Machine-learning estimates, not calculations

Calculations on Mo interstitial migration in germania (space group P3121, no. 152) (α-quartz, q = +3) with ML-predicted hybrid DFT (HSE06) yield a migration barrier of 1.13 eV.
Calculations on Re migration by the interstitial mechanism in Ge (space group Fd-3m) (diamond-cubic, charge 0) with ML-estimated DFT (r2SCAN) yield a migration barrier of 0.88 eV.
Calculations on Au migration by the interstitial mechanism in LiTaO3 (space group R3c) (rhombohedral, charge +1) with ML-predicted DFT (r2SCAN) yield a migration barrier of 1.31 eV.
Calculations on Ni interstitial migration in zirconium dioxide (space group P42/nmc, no. 137) (tetragonal, q = +3) with ML-estimated DFT (r2SCAN) yield a migration barrier of 2.46 eV.
With surrogate DFT (r2SCAN), we obtain for Sb interstitial migration in aluminum oxide (space group R-3c, no. 167) (corundum, q = +3) a migration barrier of 2.99 eV.
With estimated DFT (r2SCAN), we obtain for migration of the Ga_Si–V_Si pair in cobalt disilicide (space group Fm-3m, no. 225) (fluorite-type) a migration barrier of 1.93 eV.
Calculations on migration of the In_C–V_C pair in silicon carbide (space group P63mc, no. 186) (4H, q = +3) with ML-estimated hybrid DFT (HSE06) yield a migration barrier of 4.77 eV.
Calculations on Au interstitial migration in silicon (q = 0) with ML-DFT (r2SCAN) yield a migration barrier of 0.31 eV.